Estimated by a model fitted to DFT

Crystal	Symmetry	Case	Method	Result
zinc-blende ZnTe	-	Pt on interstitial sites, q = +2	surrogate r2SCAN	long-range migration barrier 0.78 eV
C	Fd-3m	vacancy-mediated hafnium diffusion, diamond-cubic, on C's site, paired with a vacancy of C, charge +1	estimated HSE06	migration energy 9.49 eV
bixbyite In2O3	-	Li_In-V_In pair with charge -5	ML-estimated HSE06	migration barrier 1.58 eV
monoclinic ZrO2	-	interstitial Cr carrying total charge +6	ML-predicted r2SCAN	migration enthalpy 2.05 eV
HfO2	Pca21	+1 state of I_O bound to a nearest-neighbour O vacancy, polar orthorhombic	estimated r2SCAN	long-range migration barrier 3.06 eV
SnO2	P42/mnm	+1 state of W_i, rutile	ML-predicted r2SCAN	hopping barrier for long-range diffusion 1.2 eV
TiN	Fm-3m	Ba migration by the vacancy mechanism, rock-salt, on Ti's site, paired with a vacancy of Ti	ML-r2SCAN	activation energy for migration 4.4 eV
BAs	-	0 state of N atom at an interstitial site, zinc-blende	surrogate r2SCAN	hopping barrier for long-range diffusion 1.66 eV
Al2O3	-	interstitially diffusing Cu in the +2 charge state, θ-phase	surrogate r2SCAN	migration barrier 0.49 eV
zircon, ZrSiO4	-	Se_O bound to a nearest-neighbour O vacancy carrying total charge 0	ML-predicted r2SCAN	kinetic barrier to long-range diffusion 4.13 eV
Cu2O	Pn-3m	Br_int(+1), cuprite	ML-HSE06	activation energy for migration 0.5 eV
GaN	P63mc	interstitially diffusing Zr [+4], wurtzite	ML-r2SCAN	migration barrier 1.74 eV